WFe2Ir3 [Cmmm] was studied in ML-r2SCAN meta-GGA, where its (ρλ)_max (worst transport axis) equals 20 ×10⁻¹⁶ Ω m².

LiLa9Pr2Zn25Au6 [P1] was studied in ML-r2SCAN meta-GGA, where its imaginary part of the interband dielectric function at 2 eV equals 21.

La8Sn2Pd [C2/m] was studied in ML-r2SCAN meta-GGA, where its bulk modulus (K) equals 39 GPa.

Within ML-r2SCAN meta-GGA, Tm11Rh4Sc9 [Cmmm] is found to have a mean atomic volume of 24 Å3/atom.

Within ML-r2SCAN meta-GGA, Cs2Ba3Te3Re2O20 [P-1] is found to have a D_calc of 5.6 g/cm^3.

Within ML-r²SCAN and r²SCAN+rVV10, K2O2 [Immm] is found to have an optical polarizability of 4.9 Å³ per formula unit.

Within ML-r2SCAN meta-GGA, Na2Al2Si3O10 [Fdd2] is found to have an energy-harvesting figure of merit FOM_max of 1.9 GPa.

Sn2SiF8 [C2/m] was studied in ML-r²SCAN shifted to the HSE06 gap, where its energy at which direct absorption first reaches 1 per micrometre equals 5.6 eV.

Within ML-r²SCAN + SOC, CaPO3 [P21/c] is found to have a valence-band spin-splitting energy of 0.0 meV.

Within ML-r2SCAN meta-GGA, La8Pt2Zn [C2/m] is found to have a (ρλ)_max (worst transport axis) of 31 ×10⁻¹⁶ Ω m².

Within ML-r2SCAN meta-GGA, V2MoMn3 [P4/mmm] is found to have a 33 component of the elastic stiffness tensor in Voigt notation of 201 GPa.

Sr7Hf3Zr14Nb6 [P21/m] was studied in ML-r2SCAN meta-GGA, where its DOS(EF) (with SOC) equals 1.0 per eV per atom.